Surrogate-model predictions

surrogate HSE06 predicts that interstitial Li next to interstitial Li in diamond-cubic Ge (space group Fd-3m) has a binding energy (positive if they attract) (Fermi level at the valence band's top) of -0.24 eV.
estimated HSE06 predicts that Al on Ga's site next to Be on Ga's site in zinc-blende GaAs (space group F-43m) has a binding energy (positive if they attract) (Al_Ga(0) + Be_Ga(-1) → Al_Ga–Be_Ga(-1)) of -0.02 eV.
surrogate HSE06 predicts that a K interstitial complexed with a Li interstitial in alpha-quartz silica has a binding energy (positive if they attract) (K_i(+1) + Li_i(+1) → K_i–Li_i(+2)) of -1.02 eV.
ML-estimated HSE06 gives Pd on Si's site next to Zn on Si's site in diamond cubic Si (space group Fd-3m) a binding energy (positive if they attract) (Pd_Si(+1) + Zn_Si(-1) → Pd_Si–Zn_Si(0)) of 1.93 eV.
ML-predicted HSE06 predicts that In on W's site next to Sb on W's site in 2H-WS2 (space group P63/mmc) has a binding energy (positive if they attract) (Fermi level at the valence band's top) of -0.21 eV.
ML-HSE06 predicts that a missing O atom complexed with a Li interstitial in theta-alumina has a binding energy (positive if they attract) (Fermi level at the conduction band's bottom) of 1.27 eV.
ML-HSE06 gives Al on the Hf site complexed with B on the Hf site in monoclinic hafnium oxide (space group P21/c, monoclinic) a binding energy (positive if they attract) (Al_Hf(-1) + B_Hf(-1) → Al_Hf–B_Hf(-2)) of 0.32 eV.
ML-predicted HSE06 gives Mn on the Sn site complexed with a H interstitial in rutile tin dioxide (space group P42/mnm, tetragonal) a binding energy (positive if they attract) (Mn_Sn(0) + H_i(+1) → Mn_Sn–H_i(+1)) of 0.18 eV.